| Compound | Symmetry | Theory | me* in the ab plane [m_0] |
|---|---|---|---|
| zinc selenogallate (ZnGa2Se4) | I-4, No. 82 | ML-r2SCAN+rVV10 | 0.16 |
| FrKBr2 | R-3m, No. 166 | ML-r2SCAN+rVV10 | 0.4 |
| SrGeP2O8 | P-3m1, No. 164 | ML-DFT-r2SCAN | 0.6 |
| KNaRuF6 | P-31c, No. 163 | ML-DFT-r2SCAN | 47 |